Calculated results with some random noise added

- α-Al2O3 (space group R-3c), C on O's site next to interstitial Cu: approximate HSE (remark: the host may rearrange around C_O–Cu_i(-3); the host may rearrange around Cu_i(-1); a level of C_O–Cu_i may be missing) pairing energy for Fermi level at the conduction band minimum (isolated defects minus complex) 1.02 eV